Estimates from a network trained on simulations (not simulated directly).

ML-r2SCAN+rVV10 with HSE06 band edges run on hexagonal molybdenum disulfide (0001) on Ba3P4(100) finished: valence offset (film less substrate) = -0.46 eV
ML-r2SCAN+rVV10 with HSE06 band edges run on Fm-3m CaF2(110) on Fm-3m Xe(100) finished: valence offset (film less substrate) = -0.86 eV
ML-r2SCAN+rVV10 with HSE06 band edges run on xenon(110) on terbium nitride (100), lattice match 2 (remark: 4f levels left out) finished: valence offset (film less substrate) = -4.56 eV
ML-r2SCAN+rVV10 with HSE06 band edges run on barium fluoride (111) on indium nitride (0001)A finished: valence offset (film less substrate) = -4.40 eV